Rough figures, taken from calculations and perturbed at random

- SiC, Mo in interstitial configuration in the +1 charge state, 3C, unpaired electrons: 1: approximate r2SCAN long-range migration barrier (in all three dimensions) 1.78 eV
- BN [F-43m], S on N's site next to a vacancy of N: approximate HSE06 (remark: S_N–v_N can rearrange into a lower defect; v_N can rearrange into a lower defect) energy gain upon S_N(+1) + v_N(+1) → S_N–v_N(+2) -0.09 eV